Estimated by a model fitted to DFT

1. 4H-SiC, Mn_Si substitutional defect with Si substituting for C as its nearest neighbour: ML-predicted HSE06 (remark: shallow levels aren't counted) ε(+2/+1) above the valence band maximum 0.57 eV
2. monoclinic HfO2, complex of Si at a site normally held by O and substitutional W on the Hf site at nearest-neighbour separation: surrogate HSE06 energy lowering upon pairing, Si_O(-2) + W_Hf(-1) → Si_O–W_Hf(-3) 0.81 eV
3. wurtzite AlN, Fe on Al's site next to Ge on Al's site: surrogate HSE06 (remark: shallow levels aren't counted) +1/0 thermodynamic level (from VBM) 2.77 eV
4. rutile SnO2, nitrogen substituting for oxygen paired with substitutional yttrium on the tin sublattice: surrogate HSE06 binding energy associated with N_O(+2) + Y_Sn(-1) → N_O–Y_Sn(+1) 1.39 eV
5. InGaZnO4 [P2/m], complex of Al substituting for In and a single N atom replacing O at nearest-neighbour separation, an ordered alloy: estimated HSE06 (remark: shallow levels aren't counted) 0/-1 thermodynamic level below the CBM 0.79 eV
6. α-GaN, oxygen atom at an interstitial site beside interstitial hydrogen: estimated HSE06 (remark: shallow levels aren't counted) (+1/-1) level measured from the valence band maximum 2.03 eV
7. monoclinic ZrO2, Ru interstitial [+3]: ML-predicted r2SCAN hopping barrier for long-range diffusion 3.19 eV
8. anatase TiO2, 1NN complex of a single Na atom replacing Ti with a single Y atom replacing Ti: ML-estimated HSE06 (remark: shallow levels aren't counted) thermodynamic -2/-4 level above the valence band 1.65 eV
9. beta-Ga2O3 [C2/m], Fe on Ga's site next to interstitial C: estimated HSE06 complex binding energy with E_F at mid-gap 0.04 eV
10. sphalerite ZnSe, complex of a Ge atom occupying a Zn site and Zr substituting for Zn: estimated HSE06 (remark: shallow levels aren't counted) +4/+2 thermodynamic level (from VBM) 0.61 eV
11. zinc-blende InP, gallium in place of one phosphorus atom beside a beryllium atom occupying an indium site: ML-HSE06 (remark: shallow levels aren't counted) thermodynamic +1/0 level above the valence band 0.46 eV
12. Hf0.5Zr0.5O2 in hafnia's polar orthorhombic form, with Hf and Zr in alternate (001) planes, phosphorus substituting for zirconium paired with a vacancy on the hafnium site: ML-estimated HSE06 (remark: shallow levels aren't counted) transition level above valence band (-3/-5) 5.04 eV
13. diamond cubic Si, interstitial N beside a Pt atom occupying a Si site: estimated HSE06 complex binding energy for total charge +1 1.31 eV
14. wurtzite ZnO, In on Zn's site next to interstitial C: ML-predicted HSE06 binding energy (positive if they attract) (In_Zn(+1) + C_i(0) → In_Zn–C_i(+1)) 0.1 eV
15. α-Al2O3, carbon in place of one oxygen atom paired with an extra, interstitial sodium atom: ML-HSE06 (remark: shallow levels aren't counted) location of ε(+3/+1) above the valence band edge 2.48 eV
16. zircon-type HfSiO4, W occupying one Si site paired with the Hf vacancy at nearest-neighbour distance: ML-estimated HSE06 binding energy of the +2 complex 0.75 eV